According to ML-DFT-r2SCAN, rhombohedral Be4 Cd1 Hg1 Mg4 Te10 in No. 166 has a crystal binding energy relative to isolated atoms of 2.90 eV per atom.
According to ML-r2SCAN+rVV10, monoclinic Sr2HfTcO6 (strontium hafnium technetium oxide) in No. 14 has a crystal binding energy relative to isolated atoms of 6.54 eV per atom.
At the ML-DFT-r2SCAN level, hexagonal Cs-Ba compound CsBa9 in No. 194 shows a crystal binding energy relative to isolated atoms of 1.94 eV per atom.
According to ML-DFT-r2SCAN, orthorhombic Y-Au-Al compound Y3Au4Al2 in No. 38 has a crystal binding energy relative to isolated atoms of 4.60 eV per atom.
At the ML-DFT-r2SCAN level, Sr12Re5C15 in P-62m shows a crystal binding energy relative to isolated atoms of 5.58 eV per atom.
According to ML-DFT-r2SCAN, La6ScAu5 in Cmmm has a crystal binding energy relative to isolated atoms of 4.45 eV per atom.
According to ML-r2SCAN+rVV10, Bi10Se3 in R-3m has a crystal binding energy relative to isolated atoms of 2.73 eV per atom.
At the ML-r2SCAN+rVV10 level, La15Ni7Sn7Te2S43 in P1 shows a crystal binding energy relative to isolated atoms of 4.98 eV per atom.